compound	space group	case	functional	remark	result
In2Sc3N5	Pnma	-	ML-r2SCAN	-	ΔE_f -1.18 eV/atom
GaSr3N3	P63/m	interstitial H atom (H_i)	ML-DD-RSH-CAM	further charges may be stable	(+/0) defect level above the top of the valence band 1.74 eV
Pt21Ge8	I41/a	neutral Pt vacancy, Pt-rich	ML-r2SCAN	-	defect formation energy 0.09 eV
amorphous Ti53Si47 oxynitride with 65% N	-	-	ML-r2SCAN+rVV10	a learned potential made the glass	E 165 GPa
1T-TaS2 contact to WSe2 monolayer	-	-	ML-r2SCAN+rVV10	-	unrelaxed work of adhesion 0.33 J m⁻²
(11-20) barium cyanate surface	R3c	from the bulk band edges	ML-r2SCAN	-	E_vac − E_VBM 5.41 eV
nickel-cobalt-hafnium glass (57 at.% Ni, 23 at.% Co and 20 at.% Hf)	-	-	ML-r2SCAN	a learned potential made the glass; the modulus is about 15% above a fully relaxed glass's	E 131 GPa
ZnS (10-10) (P63mc) [4H polytype] on top of GaS (0001) (P63/mmc)	-	-	ML-r2SCAN+rVV10	this method failed a lab check	work of separation per unit area 0.27 J m⁻²
lithium zirconium chloride	P42/mnm	-	ML-HSE06	-	predicted energy gap 4.47 eV
(001) BaMnI4 surface	P-1	from the bulk band edges	ML-HSE06	-	E_vac − E_VBM 6.69 eV
Sn (100) in contact with fluorite-type CaF2 (110)	-	-	ML-r2SCAN+rVV10 with HSE06 band edges	-	n-type barrier height 4.35 eV
Ir4Ge5	P21/m	-	ML-r2SCAN	without LO-TO splitting	ω_max(Γ) 291 cm⁻¹
BaSnO3/SrTiO3 heterostructure, coherently strained to (001)-oriented SrTiO3	-	-	an ML model of a dielectric-dependent hybrid+SOC	this method failed a lab check	valence band lineup (BaSnO3 measured from SrTiO3) -0.89 eV
(211) Cd12Mg3BaPo16 surface	I-43m	-	ML-r2SCAN	-	E_surf 0.30 J m⁻²
CuS (0001) (P63/mmc)/B6As (10-11) (R-3m)	-	-	ML-r2SCAN+rVV10 with HSE06 band edges	this method failed a lab check	n-type barrier height 1.68 eV
In0.125Al0.875As0.0625P0.9375/In0.3125Al0.1875Ga0.5P on GaAs(001)	-	-	ML-HSE06+SOC	this method failed a lab check	valence band lineup (In0.125Al0.875As0.0625P0.9375 measured from In0.3125Al0.1875Ga0.5P) -0.29 eV